Machine-learning estimates, not calculations

Q: What does ML-estimated HSE06 give for the 1NN complex of an extra Fe atom between lattice sites with K substituting for Hf in monoclinic HfO2 (remark: shallow levels aren't counted)?
A: The thermodynamic charge transition level (-1/-2) from the valence band is 3.22 eV.

Task: estimate the ML-HSE06 result for the Cl_C-Sn_C complex in 4H-SiC.
Answer: charge-neutral pair binding energy 0.17 eV

Task: estimate the ML-predicted HSE06 result for the C_Te-Fe_i complex in zinc-blende CdTe.
Answer: binding energy in the neutral charge state 2.24 eV

Q: What does ML-HSE06 give for the S_O-Ta_Y complex in bixbyite Y2O3?
A: The association energy for S_O(0) + Ta_Y(0) → S_O–Ta_Y(0) is 0.8 eV.

Task: estimate the estimated HSE06 result for Re substituting for Ga paired with In on the Ga sublattice at nearest-neighbour distance in wurtzite GaN in P63mc.
Answer: binding energy (positive if they attract) (In_Ga(0) + Re_Ga(+1) → In_Ga–Re_Ga(+1)) 0.09 eV

Q: What does surrogate HSE06 give for a complex of substitutional Ge on the Zr sublattice and a Fe atom at an interstitial site in monoclinic ZrO2?
A: The binding energy with pair and constituents neutral is 0.85 eV.

Q: What does estimated HSE06 give for W on Ce's site next to interstitial K in fluorite CeO2?
A: The binding energy of the complex formed via W_Ce(+1) + K_i(+1) → W_Ce–K_i(+2) is 0.23 eV.

Task: estimate the surrogate HSE06 result for one N atom in an interstitial position and the Cd-on-Sc substitution side by side in bixbyite Sc2O3.
Answer: neutral complex dissociation energy 2.22 eV

Task: estimate the surrogate HSE06 result for substitutional Hf on the Si sublattice paired with Sc substituting for Si in beta-Si3N4 in P63/m.
Answer: fixed-charge binding energy for Hf_Si(-2) + Sc_Si(-1) → Hf_Si–Sc_Si(-3) -0.67 eV

Q: What does surrogate HSE06 give for the 1NN complex of Re occupying one Sn site with the O monovacancy in rutile SnO2 (remark: shallow levels aren't counted)?
A: The +3/+2 level relative to the VBM is 1.88 eV.

Task: estimate the surrogate HSE06 result for interstitial Ru with charge 0 in hafnon, HfSiO4.
Answer: kinetic barrier to long-range diffusion 0.98 eV

Task: estimate the ML-predicted r2SCAN result for Al interstitial with charge +3 in Cu2O (cuprite).
Answer: hopping barrier for long-range diffusion 0.76 eV